Machine-learning estimates, not calculations

[surrogate HSE06 hybrid DFT] alpha-Al2O3 (R-3c), Cl on O's site next to Sc on Al's site (remark: shallow levels aren't counted): transition level above valence band (+1/0) = 7.24 eV
[ML-HSE06 hybrid DFT] monoclinic Ga2O3, defect pair of Fe substituting for Ga and P substituting for O: binding energy (positive if they attract) (Fe_Ga(0) + P_O(-1) → Fe_Ga–P_O(-1)) = 0.13 eV
[ML-estimated r2SCAN meta-GGA] α-quartz SiO2 (P3221), migration of the Zr interstitial, q = +1: migration barrier = 0.69 eV
[ML-estimated r2SCAN meta-GGA] bixbyite In2O3 (Ia-3), migration of the Co interstitial, q = +1: migration barrier = 0.92 eV
[ML-estimated HSE06 hybrid DFT] monoclinic ZrO2, defect pair of Fe substituting for Zr and Ti substituting for Zr (remark: shallow levels aren't counted): transition level above valence band (+1/0) = 0.87 eV
[surrogate HSE06 hybrid DFT] monoclinic InGaZnO4 (P2/m), defect pair of Ga on the Zn site and Sr substituting for Ga, an ordered alloy: binding energy (positive if they attract) (Ga_Zn(+1) + Sr_Ga(+1) → Ga_Zn–Sr_Ga(+2)) = -0.17 eV
[estimated HSE06 hybrid DFT] diamond cubic Si, defect pair of Bi at a substitutional site and a Cl interstitial defect (remark: shallow levels aren't counted): transition level above valence band (+2/0) = 0.61 eV
[ML-predicted HSE06 hybrid DFT] tetragonal HfSiO4 (I41/amd), defect pair of Ag substituting for Si and B substituting for Si: binding energy (positive if they attract) (Ag_Si(+1) + B_Si(0) → Ag_Si–B_Si(+1)) = 1.13 eV
[surrogate HSE06 hybrid DFT] 2H-AlN, defect pair of Sc substituting for Al and Zr substituting for Al: binding energy (positive if they attract) (Sc_Al(0) + Zr_Al(0) → Sc_Al–Zr_Al(0)) = 0.35 eV
[ML-HSE06 hybrid DFT] c-BN, defect pair of O substituting for N and a Cr interstitial defect: binding energy (positive if they attract) (O_N(0) + Cr_i(-1) → O_N–Cr_i(-1)) = 2.26 eV
[estimated HSE06 hybrid DFT] zinc-blende SiGe (F-43m), Ca on Si's site next to interstitial H, an ordered alloy (remark: shallow levels aren't counted): transition level above valence band (0/-1) = 0.29 eV
[surrogate HSE06 hybrid DFT] zinc blende GaSb (F-43m), defect pair of Ga on the Sb site and In substituting for Ga (remark: shallow levels aren't counted): transition level above valence band (0/-1) = 0.21 eV
[surrogate HSE06 hybrid DFT] zinc blende GaP (F-43m), defect pair of F substituting for P and a N interstitial defect (remark: shallow levels aren't counted): transition level above valence band (0/-1) = 1.69 eV
[estimated HSE06 hybrid DFT] 3C-SiC, defect pair of Bi substituting for C and O substituting for Si: binding energy (positive if they attract) (Bi_C(+1) + O_Si(0) → Bi_C–O_Si(+1)) = 2.48 eV
[ML-HSE06 hybrid DFT] monoclinic HfO2, defect pair of La substituting for Hf and a Hf self-interstitial: binding energy (positive if they attract) (La_Hf(-1) + Hf_i(+2) → La_Hf–Hf_i(+1)) = 0.9 eV
[estimated HSE06 hybrid DFT] diamond-cubic Ge, defect pair of Sb at a substitutional site and a Li interstitial defect: binding energy (positive if they attract) (between neutral defects) = -0.08 eV
[surrogate HSE06 hybrid DFT] cubic C (Fd-3m), defect pair of Ag at a substitutional site and a vanadium interstitial defect (remark: shallow levels aren't counted): transition level above valence band (+1/0) = 1.78 eV
[ML-HSE06 hybrid DFT] B3 AlAs, defect pair of As on the Al site and Sc substituting for Al (remark: shallow levels aren't counted): transition level below conduction band (+1/0) = 1.02 eV
[ML-predicted HSE06 hybrid DFT] tetragonal SnO, defect pair of Ga substituting for O and Si substituting for O: binding energy (positive if they attract) (Ga_O(+3) + Si_O(0) → Ga_O–Si_O(+3)) = 1.17 eV
[ML-HSE06 hybrid DFT] tetragonal GeO2, defect pair of Mg substituting for Ge and S substituting for O: binding energy (positive if they attract) (Mg_Ge(-2) + S_O(0) → Mg_Ge–S_O(-2)) = 0.17 eV
[ML-estimated HSE06 hybrid DFT] wurtzite GaN (P63mc), Ca on Ga's site next to interstitial K: binding energy (positive if they attract) (Ca_Ga(0) + K_i(+1) → Ca_Ga–K_i(+1)) = 0.36 eV
[ML-estimated HSE06 hybrid DFT] rhombohedral LaAlO3, defect pair of C substituting for O and Re substituting for La (remark: shallow levels aren't counted): transition level above valence band (+3/+2) = 2.53 eV
[ML-predicted HSE06 hybrid DFT] zinc blende ZnSe (F-43m), defect pair of Cl substituting for Se and Mo substituting for Zn (remark: shallow levels aren't counted): transition level above valence band (+3/+2) = 0.09 eV
[ML-predicted r2SCAN meta-GGA] rock salt TaC (Fm-3m), vacancy-mediated Br diffusion on the Ta sublattice: migration barrier = 4.64 eV